Estimated by a model fitted to DFT

Mg(0001) deposited on NdScO3(001) by surrogate r2SCAN+rVV10 (remark: this method failed a lab check: work of separation) -> interface separation energy 1.06 J m⁻²
SnF3(100) deposited on hexagonal MoTe2(0001) by surrogate r2SCAN+rVV10 -> interface separation energy 0.16 J m⁻²
Im-3m Cr(100) on I4/mcm Hf2Ge(112) by surrogate r2SCAN+rVV10 -> interface separation energy 2.86 J m⁻²
TiS2(0001) deposited on MgAl2O4(100) by surrogate r2SCAN+rVV10 -> interface separation energy 0.24 J m⁻²
NbTe2(20-1) deposited on TmIn3(111) by surrogate r2SCAN+rVV10 -> interface separation energy 0.92 J m⁻²
Hf(0001) on Ti-ended Ti2GaC(0001) (211 MAX structure) by surrogate r2SCAN+rVV10 (remark: this method has passed no lab check, and failed one on pairs that react) -> work of interfacial separation per unit area 4.2 J m⁻²
monoclinic MoO2(010) deposited on LaCu2(0001) by surrogate r2SCAN+rVV10 -> interface separation energy 2.61 J m⁻²
LaRu2(100) deposited on ScB2(11-20) by surrogate r2SCAN+rVV10 -> interface separation energy 4.21 J m⁻²
Pm-3m Ti3InN(111) on Im-3m Cs(110) by surrogate r2SCAN+rVV10 -> interface separation energy 0.9 J m⁻²
Fddd TiSi2(111) on Fm-3m CsH(110) by surrogate r2SCAN+rVV10 (remark: this method failed a lab check: work of separation) -> interface separation energy 0.65 J m⁻²
Fm-3m Co2FeAl(111) on P-3m1 CaCd2As2(0001) by surrogate r2SCAN+rVV10 (remark: this method failed a lab check: work of separation) -> interface separation energy 1.73 J m⁻²
LaGa2(10-12) deposited on In4Te3(010) by surrogate r2SCAN+rVV10 (remark: this method failed a lab check: work of separation) -> interface separation energy 0.97 J m⁻²
WC(10-11) deposited on ZrGe2(001) by surrogate r2SCAN+rVV10 -> interface separation energy 3.54 J m⁻²
TiAl3(001) deposited on LaSe(100) by surrogate r2SCAN+rVV10 -> interface separation energy 1.56 J m⁻²
PdTe2(0001) deposited on PtTe(0001) by surrogate r2SCAN+rVV10 -> interface separation energy 0.71 J m⁻²
TmIn3(100) deposited on MgPd(100) by surrogate r2SCAN+rVV10 -> interface separation energy 3.15 J m⁻²
Ni3C(10-14) deposited on RbGeI3(110) by surrogate r2SCAN+rVV10 (remark: this method failed a lab check: work of separation) -> interface separation energy 1.71 J m⁻²
R-3m Bi3Se4(0001) on P4/mmm TiAl(101) by surrogate r2SCAN+rVV10 -> interface separation energy 2.08 J m⁻²
Sr(111)/Mo-terminated SrMoO3(001) (cubic perovskite type) by surrogate r2SCAN+rVV10 (remark: this method has passed no lab check, and failed one on pairs that react) -> work of interfacial separation per unit area 1.84 J m⁻²
FeRh(111) deposited on YCu5(0001) by surrogate r2SCAN+rVV10 -> interface separation energy 3.37 J m⁻²
Mg(0001) deposited on NbIr3(110) by surrogate r2SCAN+rVV10 -> interface separation energy 3.99 J m⁻²
YN(100) deposited on RuSi(100) by surrogate r2SCAN+rVV10 -> interface separation energy 2.35 J m⁻²
Fd-3m LiZn(111) on R-3m GeSb2Te4(0001) by surrogate r2SCAN+rVV10 (remark: this method failed a lab check: work of separation) -> interface separation energy 1.08 J m⁻²
F-43m CdSe(110) on Fm-3m Mg2Ge(110) by surrogate r2SCAN+rVV10 -> interface separation energy 1.41 J m⁻²
Hf(10-10) deposited on Hf3AlN(001) by surrogate r2SCAN+rVV10 -> interface separation energy 3.75 J m⁻²
TiSe2(0001) deposited on W2C(101) by surrogate r2SCAN+rVV10 -> interface separation energy 2.14 J m⁻²
WSe2(0001) deposited on BAs(111)A by surrogate r2SCAN+rVV10 -> interface separation energy 0.35 J m⁻²
Ga(111) deposited on V3Sn(111) by surrogate r2SCAN+rVV10 -> interface separation energy 3.58 J m⁻²
YPt3(100) deposited on KZnF3(110) by surrogate r2SCAN+rVV10 (remark: this method failed a lab check: work of separation) -> interface separation energy 1.34 J m⁻²
PtSn(10-11) deposited on YPd3(110) by surrogate r2SCAN+rVV10 -> interface separation energy 3.04 J m⁻²
Be(0001) deposited on CoSn2(110) by surrogate r2SCAN+rVV10 -> interface separation energy 1.77 J m⁻²
TiSi2(010) [Fddd] deposited on RhSi(111) by surrogate r2SCAN+rVV10 -> interface separation energy 3.75 J m⁻²